{"formula": "V4Zn6N3O3", "sg": "C2/m", "case": "(11-2) surface", "xc": "an ML model of the study of adsorption in HSE06+D4 (starting from r²SCAN's structures)", "E_ads of NH3 (HSE06+D4) [eV]": -1.06}
{"formula": "Ba0.5Pb0.5Zr0.5Sn0.5O3/La0.5Bi0.5GaO3 heterojunction, pseudomorphic on KTaO3(001)", "xc": "an ML model of a dielectric-dependent hybrid + SOC", "remark": "this method failed a lab check", "valence band lineup (Ba0.5Pb0.5Zr0.5Sn0.5O3 measured from La0.5Bi0.5GaO3) [eV]": -0.30}
{"formula": "Mg2Zn4Bi15", "sg": "#62", "xc": "ML-r2SCAN meta-GGA", "incompressibility [GPa]": 36.5}
{"formula": "a-HfSiO4 with a BaNi metal gate", "xc": "ML-r2SCAN meta-GGA", "remark": "a learned potential made the glass", "unrelaxed work of adhesion [J/m^2]": 2.03}
{"formula": "glassy WCuTi (atomic ratio W:Cu:Ti = 91:5:4)", "xc": "ML-r2SCAN meta-GGA", "remark": "a learned potential made the glass; the modulus is about 15% above a fully relaxed glass's", "Young's modulus [GPa]": 217}
{"formula": "Al–Si–K–O glass (31.9 at.% Al, 5.6 at.% Si, 2.4 at.% K and 60.2 at.% O)", "xc": "ML-r²SCAN with HSE06's shift", "remark": "a learned potential made the glass; this method failed a lab check", "predicted Tauc band gap [eV]": 5.68}
{"formula": "Zr–Bi–O–N glass (30.6 at.% Zr, 4.2 at.% Bi, 60.6 at.% O and 4.6 at.% N)", "xc": "ML-r²SCAN+rVV10", "remark": "a learned potential made the glass", "Young's modulus [GPa]": 128}
{"formula": "amorphous As14Se86", "xc": "ML-r²SCAN+D3", "remark": "a learned potential made the glass", "energy of formation per atom [eV atom⁻¹]": 0.06}
{"formula": "monolayer WS2/NiSi2 (111) interface", "xc": "ML-r²SCAN+rVV10 with HSE06 band edges", "remark": "this method failed a lab check", "n-SBH [eV]": 0.75}
{"formula": "a-ZrO2 with a crystalline Zr3WN4 metal gate", "xc": "ML-r2SCAN meta-GGA", "remark": "a learned potential made the glass; this method failed a lab check", "effective work function (EWF) [eV]": 3.53}
{"formula": "GeAsSe glass (atomic ratio Ge:As:Se = 27:42:31)", "xc": "ML-r2SCAN meta-GGA", "remark": "a learned potential made the glass", "zero-frequency dielectric constant": 14.6}
{"formula": "amorphous Al88Ge12 oxide", "xc": "ML-r²SCAN+rVV10", "remark": "a learned potential made the glass", "ΔE_form [eV atom⁻¹]": -3.01}
{"formula": "rock salt-type HfC (001) with an Ir (001) overlayer", "xc": "ML-r²SCAN+rVV10", "remark": "this method failed a lab check", "work of separation W_sep [J/m^2]": 3.89}
{"formula": "TmAgW2O8", "sg": "C2/m", "xc": "ML-HSE06 hybrid DFT", "remark": "4f levels left out", "predicted E_gap [eV]": 4.35}
{"formula": "B-terminated aluminium diboride-type AlB2 (0001) with a Be (0001) overlayer", "xc": "ML-r²SCAN+rVV10", "remark": "this method failed a lab check", "work of separation W_sep [J/m^2]": 2.83}
{"formula": "Na2Ti2O7", "sg": "#74", "case": "(110) face", "xc": "ML-RPBE", "RPBE ΔE_ads(*Cl) [eV]": -0.03}
{"formula": "film of Zn2SnO4 (001) [spinel (100)] on Si (110), lattice match 3", "xc": "ML-r²SCAN+rVV10 with HSE06 band edges", "valence band lineup (Zn2SnO4 measured from Si) [eV]": -2.27}
{"formula": "Mn2Ti2O7", "sg": "#12", "xc": "ML-HSE06 hybrid DFT", "ε∞": 4.85}
{"formula": "CoPt5", "sg": "P4/mmm", "case": "(203) surface", "xc": "ML-r²SCAN+rVV10", "work function Φ [eV]": 5.53}
{"formula": "In3Ag4Te7Rh2", "sg": "#164", "xc": "ML-HSE06 hybrid DFT", "predicted E_gap [eV]": 0.00}
{"formula": "Mg2NbN3", "sg": "#15", "case": "Li-on-Mg substitution (LiMg)", "xc": "ML-r²SCAN with HSE06 band edges", "remark": "further charges may be stable", "(0/−) CTL above the VBM [eV]": 0.01}
{"formula": "YCu2GaGe", "sg": "P4/nmm", "xc": "ML-r2SCAN meta-GGA", "incompressibility [GPa]": 109}
{"formula": "Ti–Ba–O glass (25.4 at.% Ti, 11.9 at.% Ba and 62.7 at.% O)", "xc": "ML-r²SCAN with HSE06's shift", "remark": "a learned potential made the glass; this method failed a lab check", "predicted Tauc band gap [eV]": 4.41}
{"formula": "Ti8GeC4O6", "sg": "#59", "xc": "ML-r2SCAN meta-GGA", "shear elastic modulus [GPa]": 88}
{"formula": "SiC0.048N0.143 glass (mass density 2.216 g cm⁻³)", "xc": "ML-r²SCAN+rVV10", "remark": "a learned potential made the glass", "Young's modulus [GPa]": 116}
{"formula": "SrUO4", "sg": "#60", "case": "O interstitial (O_i)", "xc": "ML-r²SCAN with HSE06 band edges", "remark": "further charges may be stable", "(0/−) CTL above the VBM [eV]": 2.26}
{"formula": "Ba2SnTiO6", "sg": "#99", "case": "(100) face", "xc": "an ML model of the study of adsorption in HSE06+D4 (starting from r²SCAN's structures)", "E_ads(H) from HSE06+D4 [eV]": -0.37}
{"formula": "NH4Al(GeO3)(OH)2", "sg": "#62", "xc": "ML-r²SCAN and r²SCAN+rVV10", "ε∞": 2.63}
{"formula": "ScIr2Ga", "sg": "#123", "xc": "ML-r2SCAN meta-GGA", "free-carrier plasma frequency [eV]": 3.18}
{"formula": "In(SO3)(OH)", "sg": "#2", "case": "Cl-on-O substitution (ClO)", "xc": "ML-r²SCAN with HSE06 band edges", "remark": "further charges may be stable", "(0/−) CTL above the VBM [eV]": 3.48}
{"formula": "GaAs0.9375P0.0625/Al0.3125Ga0.6875As0.1875Sb0.8125 heterojunction, pseudomorphic on InP(001)", "xc": "ML-HSE06 + SOC", "remark": "this method failed a lab check", "valence band lineup (GaAs0.9375P0.0625 measured from Al0.3125Ga0.6875As0.1875Sb0.8125) [eV]": -0.40}
{"formula": "Li2AcAlS4", "sg": "#40", "case": "P-on-S substitution (PS)", "xc": "ML-HSE06 hybrid DFT", "remark": "further charges may be stable", "(0/−) CTL above the VBM [eV]": 1.52}